A fitted model's guesses for known or invented materials:

ML-RPBE run on orthorhombic LiMn4Pt3 (space group Pmmm), (201) face finished: adsorption energy of H by RPBE = -0.45 eV